Predictions of a model fitted to DFT for known or invented materials (not calculations).

ML-r2SCAN+rVV10 predicts that tetragonal AgPbIn2Te4 in I-4 (remark: without LO-TO splitting) has an ω_max(Γ) of 159 cm-1.

ML-r²SCAN predicts that triclinic NaSi19C18H15 in P1 (remark: without LO-TO splitting) has an ω_max(Γ) of 2314 cm-1.

ML-r²SCAN predicts that Gd9In3Bi4O24 in Cmc21 (remark: without LO-TO splitting) has an ω_max(Γ) of 659 cm-1.

ML-r2SCAN+rVV10 predicts that cubic ordered Cd0.125Hg0.875Se in F-43m (remark: without LO-TO splitting) has an ω_max(Γ) of 184 cm-1.

ML-r2SCAN0 predicts that monoclinic Ba3Gd4O9 in Cc (remark: without LO-TO splitting) has an ω_max(Γ) of 636 cm-1.

ML-r²SCAN gives orthorhombic Cd2(SeO3)F2 in Pnma (remark: without LO-TO splitting) an ω_max(Γ) of 819 cm-1.

ML-r2SCANh predicts that monoclinic ordered Ti0.75Hf0.25O2 in P2 (remark: without LO-TO splitting) has an ω_max(Γ) of 831 cm-1.

ML-r²SCAN predicts that orthorhombic CaTeO4 in Cmmm (remark: without LO-TO splitting) has an ω_max(Γ) of 772 cm-1.